compound  theory  remark  predicted Tauc band gap [eV]
amorphous Hf52Cr22La19Ni7 oxide  ML-r2SCAN with HSE06's shift  a learned potential made the glass; this method failed a lab check  3.92
amorphous Zr53Si38Al9 oxide  ML-r2SCAN with HSE06's shift  a learned potential made the glass; this method failed a lab check  5.46
83.7HfO2–16.3K2O glass (mol%)  ML-r2SCAN with HSE06's shift  a learned potential made the glass; this method failed a lab check  5.44
Hf0.53Al0.47O1.306N0.306 glass  ML-r2SCAN with HSE06's shift  a learned potential made the glass; this method failed a lab check  4.29
Si0.92Y0.08O0.325N1.09 glass  ML-r2SCAN with HSE06's shift  a learned potential made the glass; this method failed a lab check  4.53
Ge19Se79S2 glass  ML-r2SCAN with HSE06's shift  a learned potential made the glass; this method failed a lab check  1.72
72.4Ga2O3–27.6SnO2 glass (mol%)  ML-r2SCAN with HSE06's shift  a learned potential made the glass; this method failed a lab check  2.99
Si0.73B0.13Al0.1Hf0.04O1.257N0.419 glass  ML-r2SCAN with HSE06's shift  a learned potential made the glass; this method failed a lab check  5.22
65Bi2O3–35Al2O3 glass (mol%)  ML-r2SCAN with HSE06's shift  a learned potential made the glass; this method failed a lab check  3.35
amorphous Al57Hf28Zr11Se4 oxide  ML-r2SCAN with HSE06's shift  a learned potential made the glass; this method failed a lab check  5.36
Ag9Te84Se7 glass  ML-r2SCAN with HSE06's shift  a learned potential made the glass; this method failed a lab check  0.35
49.3Al2O3–50.7TeO2 glass (mol%)  ML-r2SCAN with HSE06's shift  a learned potential made the glass; this method failed a lab check  4.06
amorphous Fe92Bi8 oxide  ML-r2SCAN with HSE06's shift  a learned potential made the glass; this method failed a lab check  3.72
60.6SiO2–14.3Ta2O5–25.1TeO2 glass (mol%)  ML-r2SCAN with HSE06's shift  a learned potential made the glass; this method failed a lab check  4.43
49.7SiO2–21.2B2O3–29.1WO3 glass (mol%)  ML-r2SCAN with HSE06's shift  a learned potential made the glass; this method failed a lab check  4.67
As37Sb30Te33 glass  ML-r2SCAN with HSE06's shift  a learned potential made the glass; this method failed a lab check  0.48
amorphous As32Ge61Te7  ML-r2SCAN with HSE06's shift  a learned potential made the glass; this method failed a lab check  0.40
Al0.45Si0.37B0.18O0.988N0.465 glass  ML-r2SCAN with HSE06's shift  a learned potential made the glass; this method failed a lab check  5.36
Te16Sb12Ge72 glass  ML-r2SCAN with HSE06's shift  a learned potential made the glass; this method failed a lab check  0.27
amorphous Hf82B18 oxynitride with 18% N  ML-r2SCAN with HSE06's shift  a learned potential made the glass; this method failed a lab check  4.19
amorphous Al51Mg27La17Nb5 oxide  ML-r2SCAN with HSE06's shift  a learned potential made the glass; this method failed a lab check  5.07
amorphous La55Nb17Ta14Ti14 oxide  ML-r2SCAN with HSE06's shift  a learned potential made the glass; this method failed a lab check  4.67
Si0.86Ti0.08Ba0.06O0.776N0.776 glass  ML-r2SCAN with HSE06's shift  a learned potential made the glass; this method failed a lab check  3.58
Si0.5B0.5O0.447N0.868 glass  ML-r2SCAN with HSE06's shift  a learned potential made the glass; this method failed a lab check  4.60
amorphous Si57La36Ni7 oxynitride with 35% N  ML-r2SCAN with HSE06's shift  a learned potential made the glass; this method failed a lab check  4.19
Ge14Se53Te33 glass  ML-r2SCAN with HSE06's shift  a learned potential made the glass; this method failed a lab check  1.03
Si0.73Ge0.14Mg0.1B0.03O1.694N0.127 glass  ML-r2SCAN with HSE06's shift  a learned potential made the glass; this method failed a lab check  5.52
amorphous Si44Al33B23 oxide  ML-r2SCAN with HSE06's shift  a learned potential made the glass; this method failed a lab check  6.85
Ge44Se30Te26 glass  ML-r2SCAN with HSE06's shift  a learned potential made the glass; this method failed a lab check  0.65
75.8HfO2–24.2La2O3 glass (mol%)  ML-r2SCAN with HSE06's shift  a learned potential made the glass; this method failed a lab check  5.46
amorphous Al69Zr16P15 oxide  ML-r2SCAN with HSE06's shift  a learned potential made the glass; this method failed a lab check  5.68
37.9Ga2O3–62.1ZrO2 glass (mol%)  ML-r2SCAN with HSE06's shift  a learned potential made the glass; this method failed a lab check  4.86